Surrogate-model predictions for real and hypothetical materials (not simulated directly).

Compound, Functional, Remark, Refractive index n at λ = 633 nm
amorphous Y35Hf26Ni22Ta17 oxide, ML-r²SCAN with HSE06's shift, a learned potential made the glass; this method failed a lab check, 2.055
"amorphous Y–La–O (34 at.% Y, 6 at.% La and 60 at.% O)", ML-r²SCAN with HSE06's shift, a learned potential made the glass; this method failed a lab check, 1.997
"amorphous Si–B–K–O (23.4 at.% Si, 9.3 at.% B, 4.5 at.% K and 62.9 at.% O)", ML-r²SCAN with HSE06's shift, a learned potential made the glass; this method failed a lab check, 1.459
"amorphous Si–B–O–N (30.8 at.% Si, 5.9 at.% B, 49.4 at.% O and 13.9 at.% N)", ML-r²SCAN with HSE06's shift, a learned potential made the glass; this method failed a lab check, 1.573
"amorphous Te–Hf–Al–O (19.3 at.% Te, 11.5 at.% Hf, 3 at.% Al and 66.2 at.% O)", ML-r²SCAN with HSE06's shift, a learned potential made the glass; this method failed a lab check, 2.058
"amorphous Zr–Si–Hf–O–N (23.6 at.% Zr, 9.5 at.% Si, 5 at.% Hf, 33.4 at.% O and 28.5 at.% N)", ML-r²SCAN with HSE06's shift, a learned potential made the glass; this method failed a lab check, 2.377
"amorphous Si–Mg–Y–O–N (24.1 at.% Si, 7.9 at.% Mg, 7.5 at.% Y, 47.2 at.% O and 13.3 at.% N)", ML-r²SCAN with HSE06's shift, a learned potential made the glass; this method failed a lab check, 1.755
amorphous Ta45W37Ge18 oxide, ML-r²SCAN with HSE06's shift, a learned potential made the glass; this method failed a lab check, 1.934